Output of a DFT surrogate for possibly hypothetical materials

crystal	functional	remark	work of separation [J/m²]
Pm-3m PbTiO3(110) on Cmcm LaRh(001)	ML-r2SCAN+rVV10	this method failed a lab check	2.2